Estimates for ideal, clean interfaces

film of VIr3(110) [Pm-3m] on TmMg(100) [Pm-3m] | ML-r2SCAN+rVV10 | work of interfacial separation 4.91 J/m^2